Values estimated by a neural network

* In₀.₅₆₂₅Ga₀.₄₃₇₅As/In₀.₁₂₅Al₀.₁₈₇₅Ga₀.₆₈₇₅Sb heterostructure grown on Al₀.₇₅Ga₀.₂₅Sb(110): ML-HSE06 + SOC (remark: this method failed a lab check) ΔEv (In₀.₅₆₂₅Ga₀.₄₃₇₅As relative to In₀.₁₂₅Al₀.₁₈₇₅Ga₀.₆₈₇₅Sb) -0.4 eV
* trigonal InAlTeO₆ (P321): ML-r2SCAN+rVV10 predicted band gap 2.9 eV
* orthorhombic Hf₂TiAs (Cmcm), (001) facet: ML-r²SCAN work function Φ 3.8 eV
* Pt(111) on N-ended TaN(10−12) (tungsten carbide structure): ML-r2SCAN+rVV10 (remark: this method failed a lab check) work of separation 2.3 J/m²